- intermetallic Rh3Bi (space group I4/mmm): ML-r²SCAN unscreened plasma energy of free electrons 3.49 eV
- GaO3Sb (space group P6_322): ML-r²SCAN+rVV10 shifted to the HSE06 gap direct absorption at 589 nm 0.0 per μm